Values estimated by a neural network for real and hypothetical materials (not first-principles results).

| formula | space group | system | theory | remark | result |
|---|---|---|---|---|---|
| junction between InAs₁₋ₓPₓ (x = 0.375) and AlₓGa₁₋ₓSb (x = 0.375), coherently strained to (001)-oriented InP | - | - | ML-HSE06 with spin–orbit coupling | this method failed a lab check | valence band offset Ev(first layer) − Ev(second layer) -0.76 eV |
| MgNi₁₁ | C2/m | neutral vacant Mg site (Va_Mg), at the Mg-rich extreme | ML-r2SCAN | - | energy of formation 2.27 eV |
| SnTe (111)/Sb₂Te₃ (0001) heterointerface | - | - | ML-r2SCAN+rVV10 with HSE06 band edges | - | valence band offset Ev(film) − Ev(substrate) 0.67 eV |
| LaV2Al20 | Fd-3m | - | ML-r2SCAN | without LO-TO splitting | top zone-centre optical mode 418 cm⁻¹ |